Machine-learning estimates, not calculations

Q: What does ML-predicted HSE06 give for C on interstitial sites carrying total charge -2 in Ga2O3 (β-phase)?
A: The rate-limiting migration barrier is 1.59 eV.

Q: What does surrogate HSE06 give for Co in an interstitial position paired with vanadium at a substitutional site in diamond (carbon)?
A: The E_bind (> 0 is attractive) for neutral pair from neutral constituents is 2.54 eV.

Task: estimate the ML-estimated HSE06 result for Be on Al's site next to Y on Al's site in sapphire (Al2O3) (remark: shallow levels aren't counted).
Answer: +2/+1 level, VBM-referenced 0.33 eV

Task: estimate the estimated HSE06 result for a complex of a F_i interstitial and a Fe_i interstitial in monoclinic HfO2 (remark: shallow levels aren't counted).
Answer: ε(+1/0) above the valence band maximum 2.7 eV

Task: estimate the surrogate HSE06 result for the O-on-Si substitution immediately neighbouring the Ge_Si substitutional defect in diamond cubic Si (space group Fd-3m) (remark: shallow levels aren't counted).
Answer: +1/0 charge-state transition energy above the VBM 0.49 eV

Q: What does ML-predicted r2SCAN give for interstitial Cr, q = +2 in 4H-SiC?
A: The energy barrier for diffusion (excluding formation) is 3.12 eV.

Task: estimate the ML-predicted HSE06 result for migration of interstitial germanium in AlN (space group P63mc) (wurtzite, charge +2).
Answer: rate-limiting migration barrier 1.08 eV

Q: What does ML-r2SCAN give for diffusing S interstitials [+2] in zinc-blende ZnSe?
A: The migration barrier is 0.78 eV.